Surrogate-model predictions

compound & method & remark & work of separation (WoS) [J/m^2] \\
\hline
BaAg2(112) (Imma) deposited on HoTe(100) (Fm-3m) & ML-estimated r2SCAN+rVV10 & - & 1.11 \\
P-421c Pd4Se(110) on Ibam V6Si5(110) & ML-estimated r2SCAN+rVV10 & - & 4.4 \\
TmAu(110) (Pm-3m) deposited on Pt2B(10-10) (P6_3/mmc) & ML-estimated r2SCAN+rVV10 & - & 3.45 \\
TiSi2(010) (Cmcm) deposited on BaTe(100) (Fm-3m) & ML-estimated r2SCAN+rVV10 & this method failed a lab check: work of separation & 0.97 \\
AlF3(10-11) (R-3c) deposited on BeO2H2(001) (P2_12_12_1) & ML-estimated r2SCAN+rVV10 & - & 1.11 \\
Pm-3m TiIr3(110) on Pm-3m ErMg(100) & ML-estimated r2SCAN+rVV10 & - & 4.81 \\
Cu(110) (Fm-3m) deposited on BeSe(111)A (F-43m) & ML-estimated r2SCAN+rVV10 & this method failed a lab check: work of separation & 1.36 \\
LaMg3(100) (Fm-3m) deposited on ZrMo2(110) (Fd-3m) & ML-estimated r2SCAN+rVV10 & - & 2.68 \\
P63mc AlN(11-20) on Pnma LaBO3(101) & ML-estimated r2SCAN+rVV10 & - & 1.44 \\
SiTe2(10-10) (P-3m1) deposited on NaTmS2(0001) (R-3m) & ML-estimated r2SCAN+rVV10 & this method failed a lab check: work of separation & 0.42 \\
TiN(100) (Fm-3m) deposited on BiOBr(001) (P4/nmm) & ML-estimated r2SCAN+rVV10 & this method failed a lab check: work of separation & 0.55 \\
GeTe(110) (Fm-3m) deposited on XeF2(101) (I4/mmm) & ML-estimated r2SCAN+rVV10 & - & 0.29 \\
CaHI(001) (P4/nmm) deposited on KInTe2(211) (I4/mcm) & ML-estimated r2SCAN+rVV10 & - & 0.19 \\
RuSe2(100) (Pa-3) deposited on Zn2SnO4(001) (Imma) [spinel (100)] & ML-estimated r2SCAN+rVV10 & - & 0.88 \\
C2/m Ga4GeO8(001) on I-42d AgAlTe2(110) & ML-estimated r2SCAN+rVV10 & - & 0.92 \\
CaPtO3(110) (Cmcm) deposited on C(110) (Fd-3m) & ML-estimated r2SCAN+rVV10 & - & 2.84 \\
YRh2(100) (Fd-3m) deposited on Ba3SnO(100) (Pm-3m) & ML-estimated r2SCAN+rVV10 & - & 2.48 \\
La(0001) (P6_3/mmc) deposited on WC(10-11) (P-6m2) & ML-estimated r2SCAN+rVV10 & - & 3.15 \\
TiRe(100) (Pm-3m) deposited on Th(111) (Fm-3m) & ML-estimated r2SCAN+rVV10 & - & 4.57 \\
YCuS2(100) (Pnma) deposited on Rh2S3(100) (Pbcn) & ML-estimated r2SCAN+rVV10 & - & 0.81 \\
BaMg2P2(0001) (P-3m1) deposited on TaON(100) (P2_1/c) & ML-estimated r2SCAN+rVV10 & - & 1.03 \\
Nb3Se4(10-10) (P6_3/m) deposited on TaSb2(001) (C2/m) & ML-estimated r2SCAN+rVV10 & - & 1.66 \\
Pm-3m LaMg(110) on I4/mmm Mn3Ga(001) & ML-estimated r2SCAN+rVV10 & - & 2.24 \\
P63/mmc BN(0001) on Pnma Ca2SiO4(100) & ML-estimated r2SCAN+rVV10 & - & 0.37 \\